Estimated by a model fitted to DFT

Compound  Symmetry  Case  Method  Migration barrier [eV]
TiO2  P42/mnm  Ta migration by the interstitial mechanism, rutile, charge +5  ML-DFT (r2SCAN)  1.37
zincblende boron arsenide  F-43m, cubic  Be interstitial migration, q = +2  ML-hybrid DFT (HSE06)  0.97
rutile germanium dioxide  P42/mnm, tetragonal  W interstitial migration, q = +1  surrogate DFT (r2SCAN)  1.86
4H-silicon carbide  P63mc, hexagonal  N interstitial migration, q = +1  estimated DFT (r2SCAN)  2.43
zincblende cadmium telluride  F-43m, cubic  Ta interstitial migration, q = +5  ML-DFT (r2SCAN)  1.76
fluorite-type calcium fluoride  Fm-3m, cubic  diffusion of F-site Br via F vacancies, q = +1  ML-estimated hybrid DFT (HSE06)  2.05
β-silicon nitride  P63/m, hexagonal  Ta interstitial migration, q = 0  ML-DFT (r2SCAN)  0.62
ordered zincblende Si0.5Ge0.5  F-43m, cubic  Cr interstitial migration, q = +2  ML-estimated DFT (r2SCAN)  0.73
WS2  P63/mmc  Sn migration by the interstitial mechanism, bulk 2H, charge +2  ML-predicted DFT (r2SCAN)  1.44
GaN  P63mc  Sn migration by the interstitial mechanism, wurtzite, charge 0  ML-hybrid DFT (HSE06)  1.43
zircon-type hafnium silicate  I41/amd, tetragonal  Mn interstitial migration, q = +3  ML-estimated DFT (r2SCAN)  0.67
BN  P63/mmc  Ba migration by the interstitial mechanism, hexagonal, charge +2  ML-estimated hybrid DFT (HSE06)  0.55
bixbyite scandium oxide  Ia-3, cubic  vanadium interstitial migration, q = +3  estimated hybrid DFT (HSE06)  2.04
Al2O3  R-3c  W migration by the vacancy mechanism, corundum, on Al's site, paired with a vacancy of Al, charge 0  ML-estimated DFT (r2SCAN)  2.97
tetragonal tin monoxide  P4/nmm, tetragonal  Ti interstitial migration, q = +4  ML-DFT (r2SCAN)  1.07
diamond-cubic carbon  Fd-3m, cubic  Hf interstitial migration, q = +4  ML-estimated DFT (r2SCAN)  2.72
zincblende zinc sulfide  F-43m, cubic  F interstitial migration, q = -1  estimated DFT (r2SCAN)  1.14
diamond-cubic germanium  Fd-3m, cubic  W interstitial migration, q = +2  ML-estimated hybrid DFT (HSE06)  1.22
MgO  Fm-3m  Br migration by the interstitial mechanism, rock-salt, charge +3  estimated DFT (r2SCAN)  2.51
In2O3  Ia-3  Mn migration by the vacancy mechanism, bixbyite, on In's site, paired with a vacancy of In, charge +1  ML-predicted DFT (r2SCAN)  2.69
wurtzite zinc oxide  P63mc, hexagonal  Mo interstitial migration, q = +4  estimated hybrid DFT (HSE06)  1.43
zincblende gallium antimonide  F-43m, cubic  N interstitial migration, q = +1  surrogate DFT (r2SCAN)  0.8
polar orthorhombic hafnium oxide  Pca21, orthorhombic  Bi interstitial migration, q = +1  ML-predicted hybrid DFT (HSE06)  1.56
rutile tin dioxide  P42/mnm, tetragonal  Pd interstitial migration, q = +3  ML-estimated DFT (r2SCAN)  0.92
bulk 2H-tungsten diselenide  P63/mmc, hexagonal  Cr interstitial migration, q = +1  surrogate DFT (r2SCAN)  1
wurtzite beryllium oxide  P63mc, hexagonal  Sr interstitial migration, q = +2  ML-estimated DFT (r2SCAN)  1.69
zincblende gallium phosphide  F-43m, cubic  diffusion of Ga-site Mn via Ga vacancies, q = +1  surrogate DFT (r2SCAN)  2.25
bixbyite yttrium oxide  Ia-3, cubic  Hf interstitial migration, q = +2  ML-predicted DFT (r2SCAN)  2.18
rhombohedral lithium tantalate  R3c, rhombohedral  diffusion of O-site S via O vacancies, q = 0  ML-predicted hybrid DFT (HSE06)  3.5
β-gallium oxide  C2/m, monoclinic  diffusion of Ga-site P via Ga vacancies, q = -3  surrogate DFT (r2SCAN)  3.21
rhombohedral lanthanum aluminate  R-3c, rhombohedral  vanadium interstitial migration, q = +5  ML-predicted hybrid DFT (HSE06)  2.5
zircon-type ZrSiO4  I41/amd, tetragonal  Ca interstitial migration, q = +2  estimated DFT (r2SCAN)  0.22